tetragonal LiRhH (space group P4/mmm); ML-r2SCAN; resistivity times mean free path: 9.6 ×10⁻¹⁶ Ω m²
hexagonal Hf3ZrSb5 (space group P6_3/mcm); ML-r2SCAN+rVV10; resistivity times mean free path: 22.2 ×10⁻¹⁶ Ω m²
tetragonal Sr2Cu3ZnGe4 (space group P-4m2); ML-r2SCAN; resistivity times mean free path: 14.5 ×10⁻¹⁶ Ω m²
hexagonal Y6IrSn2 (space group P-62m); ML-r2SCAN; resistivity times mean free path: 32.4 ×10⁻¹⁶ Ω m²
orthorhombic Y3Al8Co4Pd45 (space group Amm2); ML-r2SCAN; resistivity times mean free path: 20.7 ×10⁻¹⁶ Ω m²
tetragonal Y3Mg2Zn (space group P4/mmm); ML-r2SCAN; resistivity times mean free path: 18.1 ×10⁻¹⁶ Ω m²
rhombohedral Ti4RuOs3 (space group R-3m); ML-r2SCAN; resistivity times mean free path: 20.5 ×10⁻¹⁶ Ω m²
hexagonal Ca8LaTi4Zn4Pd4 (space group P6_3/mmc); ML-r2SCAN; resistivity times mean free path: 35.3 ×10⁻¹⁶ Ω m²
monoclinic Au8Ge2Bi (space group C2/m); ML-r2SCAN; resistivity times mean free path: 16.8 ×10⁻¹⁶ Ω m²
tetragonal TiFeCo6 (space group P4/mmm); ML-r2SCAN; resistivity times mean free path: 10.8 ×10⁻¹⁶ Ω m²
hexagonal Hf3Ni2MgZn3 (space group P-62m); ML-r2SCAN; resistivity times mean free path: 15.3 ×10⁻¹⁶ Ω m²
cubic AuIrSn (space group F-43m); ML-r2SCAN; resistivity times mean free path: 9.2 ×10⁻¹⁶ Ω m²
tetragonal Y3Sb2As (space group P4/mmm); ML-r2SCAN+rVV10; resistivity times mean free path: 76 ×10⁻¹⁶ Ω m²
Ba2Pd6TiB (space group R-3m); ML-r2SCAN; resistivity times mean free path: 25.9 ×10⁻¹⁶ Ω m²
Al5Hf2Zr4 (space group C2/m); ML-r2SCAN; resistivity times mean free path: 23.2 ×10⁻¹⁶ Ω m²
Zr2GeSi2 (space group Immm); ML-r2SCAN; resistivity times mean free path: 27.0 ×10⁻¹⁶ Ω m²
monoclinic La4BiSb2N2 (space group C2/m); ML-r2SCAN+rVV10; resistivity times mean free path: 63.3 ×10⁻¹⁶ Ω m²
monoclinic AmSn4Se6ICl2 (space group Pm); ML-r2SCAN+rVV10; resistivity times mean free path: 109 ×10⁻¹⁶ Ω m²
monoclinic Zr4SbAsTe2 (space group P2/m); ML-r2SCAN; resistivity times mean free path: 22.0 ×10⁻¹⁶ Ω m²
rhombohedral Al2InS (space group R-3m); ML-r2SCAN; resistivity times mean free path: 14.8 ×10⁻¹⁶ Ω m²
Sc5NbY4 (space group P4/mmm); ML-r2SCAN; resistivity times mean free path: 23.4 ×10⁻¹⁶ Ω m²
Ta15Ti3As2P2Pt3 (space group P-62m); ML-r2SCAN; resistivity times mean free path: 26.2 ×10⁻¹⁶ Ω m²
orthorhombic LaHfCo2Ba (space group Imm2); ML-r2SCAN; resistivity times mean free path: 28.7 ×10⁻¹⁶ Ω m²
monoclinic OY2Cu4Ga2 (space group C2/m); ML-r2SCAN; resistivity times mean free path: 16.6 ×10⁻¹⁶ Ω m²
V5Si2Mo3Rh5 (space group Pmmn); ML-r2SCAN; resistivity times mean free path: 18.6 ×10⁻¹⁶ Ω m²
tetragonal FeCoPt2 (space group I4/mmm); ML-r2SCAN; resistivity times mean free path: 10.2 ×10⁻¹⁶ Ω m²
tetragonal Mn2Ag3Zn4Ga (space group P-4m2); ML-r2SCAN; resistivity times mean free path: 13.2 ×10⁻¹⁶ Ω m²
orthorhombic Mn2Ru (space group Cmcm); ML-r2SCAN; resistivity times mean free path: 15.4 ×10⁻¹⁶ Ω m²
monoclinic Nb3Al2ReAu9 (space group P2/c); ML-r2SCAN; resistivity times mean free path: 18.6 ×10⁻¹⁶ Ω m²
tetragonal CaPd2Ge2 (space group I4/m); ML-r2SCAN; resistivity times mean free path: 13.8 ×10⁻¹⁶ Ω m²
hexagonal Y3MnFe4Co4 (space group P6_3/mmc); ML-r2SCAN; resistivity times mean free path: 23.1 ×10⁻¹⁶ Ω m²
monoclinic Mn2AlTe4 (space group C2/m); ML-r2SCAN; resistivity times mean free path: 38.4 ×10⁻¹⁶ Ω m²